Surrogate-model predictions

formula & symmetry & functional & enthalpy of formation [eV per atom] \\
\hline
La₆Cr₁₃Al & I4/mcm & ML-r2SCAN & 0.1 \\